These calculated values have been blurred a little, so none is exact.

Method: approximate HSE06; property: binding energy (positive if they attract) (between neutral defects); structure: Nb on Zr's site next to Si on Zr's site in monoclinic ZrO2 (P21/c); value: about 0.43 eV.
With the approximate HSE06 functional, the migration barrier (in all three dimensions) for Mg migration by the vacancy mechanism in SnO2 (P42/mnm, rutile, on Sn's site, paired with a vacancy of Sn, charge -6) (remark: r2SCAN's barrier changed by -0.51 eV from the smaller supercell to the larger, so it may not be converged in the cell's size; The guest and the vacancy have formal charges of one sign, so they may repel, and be kept together only by the definition; In r2SCAN a form with the empty site further from the guest, or the host further rearranged, lies up to 1.0 eV below the lowest compact form; In r2SCAN, at the lowest form, a mostly filled level lies 0.35 eV above the host's conduction edge, so with that method's gap the defect may not hold this charge there) works out to about 2.0 eV.
The approximate HSE06 data give the binding energy (positive if they attract) (S_O(+6) + H_i(+1) → S_O–H_i(+7)) for a H–S defect pair (H_i–S_O) in monoclinic HfO2 (remark: S_O–H_i(+7) is lower with its parts further apart; S_O–H_i(+7) may not be converged; the host may rearrange around S_O(+6); S_O(+6) may not be converged; a level of S_O–H_i may be missing) as about -1.44 eV.
For reference, the approximate HSE06 + spin-orbit coupling electron barrier from the first layer into the second for AlP/GaAs0.5P0.5 on GaP(001) is 0.82 eV.
In the case of Li hopping between interstitial positions in bixbyite Sc2O3 (+1 charge state), the migration barrier (in all three dimensions) from approximate r2SCAN is 0.79 eV.
For In hopping between interstitial positions in bulk 2H-WSe2 (+1 charge state) (remark: r2SCAN's barrier changed by -0.24 eV from the smaller supercell to the larger, so it may not be converged in the cell's size), the migration barrier (within the (0 0 1) plane) expected from approximate r2SCAN is about 1.2 eV.
[approximate HSE06] The migration barrier (in all three dimensions) for Zr migration by the interstitial mechanism in ZnS (F-43m, zinc-blende, charge +2) is about 1.1 eV.
For the lowest energy found relative to the nearest pair (charge 0, 3.64 Å apart) for a S–Ca defect pair (S_N–Ca_Al) in w-AlN, the approximate r2SCAN value is -0.09 eV.
In the approximate r²SCAN (Ansatz, on a learned potential's structure, grain ang: 14, mesh ang: 32, relaxed ang: 10) description of a Mo Σ3(112) grain boundary with C at interstitial site 2 and a vacancy at the tight site (2-fold supercell), the segregation energy per defect is -1.18 eV.
The approximate r2SCAN number for the binding energy (positive if they attract) (Cl_Se(+1) + H_i(+1) → Cl_Se–H_i(+2)) of a H–Cl defect pair (H_i–Cl_Se) in 2H-WSe2 is -0.14 eV.
For Cl migration by the vacancy mechanism in HfSiO4 (I41/amd, zircon-type, on O's site, paired with a vacancy of O, charge +3), the approximate r2SCAN top of the highest hop in which the guest moves is 3.2 eV.
The approximate r2SCAN value of the transition level above valence band (+1/0) for Na on Mg's site next to a vacancy of O in MgO (Fm-3m) is 2.7 eV.
Approximate r2SCAN | the Ag–vacancy pair moving on the Zr sublattice in rock-salt ZrN | top of the highest hop in which the guest moves | about 0.8 eV
Applied to Hf vacancy in HfZrO4 (Pc, an ordered alloy) (remark: v_Hf(0) can rearrange into a lower defect; the host may rearrange around v_Hf(0); the host may rearrange around v_Hf(-1); v_Hf can rearrange into a lower defect), approximate PBE0 gives the transition level above valence band (0/-1) as about 2.26 eV.
For a F–B defect pair (F_i–B_Ga) in wurtzite GaN (P63mc) (remark: B_Ga–F_i can rearrange into a lower defect; F_i can rearrange into a lower defect), the approximate HSE06 binding energy (positive if they attract) (between neutral defects) is 1.23 eV.
The table lists the approximate HSE06 partition energy (inside Si0.5Ge0.5 less inside Si) for Be substituting for Ge or Si at the Si0.5Ge0.5/Si(111) heterointerface (1.95·10¹⁴ at./cm²) (remark: the alloy is an ordered stand-in) as about -0.74 eV.
Approximate r2SCAN puts the metastable transition level above valence band (+3/+2) for a vacancy of O next to interstitial H in rhombohedral LaAlO3 (R-3c) at about 2.4 eV.
